Task: estimate the ML-DFT-r2SCAN result for a neutral oxygen vacancy (VO) in Be1 Hg1 K4 O12 Te4 (#15) (O-rich).
Answer: formation energy E_f 2.35 eV

Task: estimate the ML-DFT-r2SCAN result for a neutral yttrium vacancy (VY) in Ir4 Os1 Si2 Y1 Zr5 (#51) (Y-rich).
Answer: formation energy E_f 3.58 eV

Q: What does ML-DFT-r2SCAN give for a neutral phosphorus vacancy (VP) in O24 P6 Sr1 Ti4 (#148) (P-rich)?
A: The formation energy E_f is 12.42 eV.

Task: estimate the ML-r2SCAN+rVV10 result for a neutral sulfur vacancy (VS) in Dy2 S9 Zr3 (#166) (S-rich).
Answer: formation energy E_f 3.79 eV

Task: estimate the ML-DFT-r2SCAN result for a neutral silver vacancy (VAg) in Ag4 Au6 Mn5 Sb2 Ta1 (#69) (Ag-rich).
Answer: formation energy E_f 0.48 eV

Task: estimate the ML-r2SCAN+rVV10 result for a neutral tellurium vacancy (VTe) in Ag1 Cs2 Pa1 Te4 (#70) (Te-rich).
Answer: formation energy E_f 2.51 eV

Task: estimate the ML-r2SCAN+rVV10 result for a neutral yttrium vacancy (VY) in In1 Te6 Y3 (#12) (Y-rich).
Answer: formation energy E_f 6.03 eV

Task: estimate the ML-DFT-r2SCAN result for a neutral iron vacancy (VFe) in Fe23 Y6 (#225) (Fe-rich).
Answer: formation energy E_f 1.53 eV

Task: estimate the ML-DFT-r2SCAN result for a neutral nickel vacancy (VNi) in Ni5 Ti3 (#55) (Ni-rich).
Answer: formation energy E_f 1.55 eV

Q: What does ML-DFT-r2SCAN give for a neutral oxygen vacancy (VO) in Ba2 In1 O6 Pt1 (#225) (O-rich)?
A: The formation energy E_f is 1.84 eV.

Q: What does ML-DFT-r2SCAN give for a neutral nickel vacancy (VNi) in Ir1 Mg1 Ni1 (#74) (Ni-rich)?
A: The formation energy E_f is 1.54 eV.

Q: What does ML-DFT-r2SCAN give for a neutral nitrogen vacancy (VN) in Ba2 In1 N1 (#63) (N-rich)?
A: The formation energy E_f is 0.73 eV.

Q: What does ML-DFT-r2SCAN give for a neutral ruthenium vacancy (VRu) in Ca5 Cu2 Rh1 Ru2 Si2 (#35) (Ru-rich)?
A: The formation energy E_f is 1.24 eV.

Task: estimate the ML-DFT-r2SCAN result for a neutral aluminum vacancy (VAl) in Al1 Nb2 Sc1 (#123) (Al-rich).
Answer: formation energy E_f 2.93 eV

Task: estimate the ML-DFT-r2SCAN result for a neutral O vacancy in Sn(CO3)2 (Pa-3) (O-rich).
Answer: formation energy E_f 3.98 eV

Task: estimate the ML-DFT-r2SCAN result for a neutral nitrogen vacancy (VN) in C3 Ce8 Mo1 N13 (#42) (N-rich).
Answer: formation energy E_f 1.28 eV

Task: estimate the ML-DFT-r2SCAN result for a neutral zirconium vacancy (VZr) in N1 Zr2 (#164) (Zr-rich).
Answer: formation energy E_f 3.30 eV

Q: What does ML-DFT-r2SCAN give for a neutral Se vacancy in ErCuSe2 (P3m1) (Se-rich)?
A: The formation energy E_f is 3.49 eV.

Task: estimate the ML-r2SCAN+rVV10 result for a neutral lanthanum vacancy (VLa) in H6 K1 La1 Ru1 (#216) (La-rich).
Answer: formation energy E_f 7.66 eV

Q: What does ML-r2SCAN+D4 give for a neutral S vacancy in HfS2 (R3m) (S-rich)?
A: The formation energy E_f is 3.98 eV.

Task: estimate the ML-DFT-r2SCAN result for a neutral uranium vacancy (VU) in Pt1 Sn1 U1 (#189) (U-rich).
Answer: formation energy E_f 2.26 eV

Task: estimate the ML-DFT-r2SCAN result for a neutral nitrogen vacancy (VN) in C3 N2 Ta5 (#166) (N-rich).
Answer: formation energy E_f 1.59 eV

Q: What does ML-r2SCAN+rVV10 give for a neutral potassium vacancy (VK) in K4 Ni1 P2 S8 (#39) (K-rich)?
A: The formation energy E_f is 3.71 eV.

Q: What does ML-DFT-r2SCAN give for a neutral oxygen vacancy (VO) in O2 Y1 (#12) (O-rich)?
A: The formation energy E_f is 1.79 eV.

Task: estimate the ML-DFT-r2SCAN result for a neutral titanium vacancy (VTi) in ordered Zr0.5Ti0.5Si (#123) (Ti-rich).
Answer: formation energy E_f 2.86 eV

Task: estimate the ML-DFT-r2SCAN result for a neutral fluorine vacancy (VF) in F1 Ho4 Na5 O16 Si4 (#82) (F-rich).
Answer: formation energy E_f 6.89 eV

Q: What does ML-DFT-r2SCAN give for a neutral iridium vacancy (VIr) in Ir2 Sc1 (#10) (Ir-rich)?
A: The formation energy E_f is 1.63 eV.

Task: estimate the ML-DFT-r2SCAN result for a neutral niobium vacancy (VNb) in C4 Hf3 Nb1 (#166) (Nb-rich).
Answer: formation energy E_f 6.40 eV

Q: What does ML-DFT-r2SCAN give for a neutral nitrogen vacancy (VN) in Hf4 N5 Nb1 (#194) (N-rich)?
A: The formation energy E_f is 2.99 eV.

Q: What does ML-r2SCAN+rVV10 give for a neutral vanadium vacancy (Vac_V) in Bi1 S2 V1 (#2) (V-rich)?
A: The formation energy E_f is 3.44 eV.

Task: estimate the ML-DFT-r2SCAN result for a neutral nitrogen vacancy (VN) in C2 Li2 N3 Sc5 (#20) (N-rich).
Answer: formation energy E_f 4.08 eV

Q: What does ML-r2SCAN+rVV10 give for a neutral Te vacancy in Sr3Zn2As2Te2 (R-3m) (Te-rich)?
A: The formation energy E_f is 4.36 eV.